compound	space group	system	functional	remark	result
P21/c Pt5Se4(001)/P63/mmc BaAgSb(10-10) contact	-	-	ML-r2SCAN+rVV10 with HSE06 band edges	this method failed a lab check	ΦBn 0.7 eV
FeGa7Al24N32	Cm	at 300 K	ML-r²SCAN	-	isotopically pure lattice thermal conductivity 97 W/m·K
CdBNH2S2	I-42d	-	ML-r²SCAN	-	static dielectric constant ε0 8
SrIrSb	Pnma	(010) slab	ML-RPBE	-	energy of adsorption of CO (GGA-RPBE) -1.9 eV